At the ML-r²SCAN+rVV10 level, glassy Se₀.₃₇As₀.₃₂Sb₀.₁₇Te₀.₁₄ (remark: a learned potential made the glass) shows an E_form of 0.0 eV atom⁻¹.